A fitted model's guesses for materials that may not exist (not calculations):

We ran ML-DFT (r2SCAN) on Ag2Zr(PO4)2 [P-3] and found that its maximum IR mode intensity is 5702 km/mol.
When RbK(O₂)₂ [C2/m] is calculated with ML-DFT (r2SCAN), the maximum IR mode intensity is 380 km/mol.
We ran ML-r2SCAN+U and HSE06 on Zn$_{2}$CrPbO$_{6}$ [Fm$\bar{3}$m] and found that its maximum IR mode intensity is 4995 km/mol.
We ran ML-DFT (r2SCAN) on Sr2HoPO6 [P21/c] and found that its maximum IR mode intensity is 1325 km/mol.
When Nb3VO10 [R3m] is calculated with ML-DFT (r2SCAN), the maximum IR mode intensity is 6754 km/mol.
We ran ML-DFT (r2SCAN) on Ag2BeTiO4 [I-4] and found that its maximum IR mode intensity is 2595 km/mol.
We ran ML-DFT (r2SCAN) on KAuS$_{2}$ [Pmmm] and found that its maximum IR mode intensity is 305 km/mol.
When Ag₂ScCrSe₄ [I4̄] is calculated with ML-r2SCAN+rVV10 and r2SCAN, the maximum IR mode intensity is 645 km/mol.
We ran ML-DFT (r2SCAN) on Ba$_{3}$Ca$_{2}$Ti$_{3}$Sn$_{2}$Ge$_{15}$O$_{45}$ [P$\bar{1}$] and found that its maximum IR mode intensity is 3901 km/mol.
We ran ML-r2SCAN+rVV10 and r2SCAN on Te$_{14}$Mo$_{4}$W$_{3}$ [Pm] and found that its maximum IR mode intensity is 364 km/mol.
We ran ML-DFT (r2SCAN) on BaCd$_{2}$O$_{4}$ [I4$_{1}$/a] and found that its maximum IR mode intensity is 868 km/mol.
We ran ML-DFT (r2SCAN) on Ac$_{2}$O$_{2}$Te [I4/mmm] and found that its maximum IR mode intensity is 2689 km/mol.
When NH4CoPO4·H2O [Pmn21] is calculated with ML-r2SCAN+U+rVV10 and HSE06, the maximum IR mode intensity is 2150 km/mol.
We ran ML-DFT (r2SCAN) on Ga$_{2}$Zr$_{2}$O$_{7}$ [P2$_{1}$/c] and found that its maximum IR mode intensity is 1722 km/mol.
When Ba$_{3}$Mo(HN)$_{3}$ [P6$_{3}$/m] is calculated with ML-DFT (r2SCAN), the maximum IR mode intensity is 5559 km/mol.
We ran ML-DFT (r2SCAN) on ScAl$_{7}$Sb$_{8}$ [Pbca] and found that its maximum IR mode intensity is 1203 km/mol.
We ran ML-DFT (r2SCAN) on LaLuS$_{3}$ [Pnma] and found that its maximum IR mode intensity is 561 km/mol.
When InPS [Pnma] is calculated with ML-DFT (r2SCAN), the maximum IR mode intensity is 245 km/mol.
We ran ML-r2SCAN+rVV10 and r2SCAN on BiCl (bismuth(I) chloride) [C2/m] and found that its maximum IR mode intensity is 155 km/mol.
We ran ML-r2SCAN and HSE06 on BaCaGeN$_{3}$ [C2/m] and found that its maximum IR mode intensity is 1352 km/mol.
We ran ML-r2SCAN+U and PBEsol+U on Al$_{8}$Cr$_{7}$InF$_{32}$ [P2] and found that its maximum IR mode intensity is 1398 km/mol.
We ran ML-DFT (r2SCAN) on Y2Te2S [Cmcm] and found that its maximum IR mode intensity is 633 km/mol.
When Ca$_{2}$NI [R$\bar{3}$m] is calculated with ML-r2SCAN+rVV10 and r2SCAN, the maximum IR mode intensity is 2273 km/mol.
When CsMoO4 [P4/nbm] is calculated with ML-r2SCAN+U and HSE06, the maximum IR mode intensity is 1602 km/mol.
When FrTaI$_{6}$ [C2/c] is calculated with ML-r2SCAN+rVV10 and r2SCAN, the maximum IR mode intensity is 365 km/mol.
When gruzdevite (Cu$_{6}$Hg$_{3}$Sb$_{4}$S$_{12}$) is calculated with ML-DFT (r2SCAN), the maximum IR mode intensity is 1442 km/mol.
When Sr(BF$_{4}$)$_{2}$ (strontium tetrafluoroborate) [Fddd] is calculated with ML-DFT (r2SCAN), the maximum IR mode intensity is 1492 km/mol.
When CsNbO(OH)$_{4}$ [P$\bar{1}$] is calculated with ML-DFT (r2SCAN), the maximum IR mode intensity is 2668 km/mol.
When Sr$_{2}$MgAs$_{2}$ [Cmc2$_{1}$] is calculated with ML-r2SCAN+rVV10 and r2SCAN, the maximum IR mode intensity is 288 km/mol.
When BaCa$_{2}$Y$_{6}$O$_{12}$ [P$\bar{6}$] is calculated with ML-DFT (r2SCAN), the maximum IR mode intensity is 4771 km/mol.
We ran ML-r2SCAN and HSE06 on Cu4O(AsO4)2 [P-1] and found that its maximum IR mode intensity is 1248 km/mol.
We ran ML-r2SCAN and HSE06 on BaLa2Sc2O7 [P-3m1] and found that its maximum IR mode intensity is 3496 km/mol.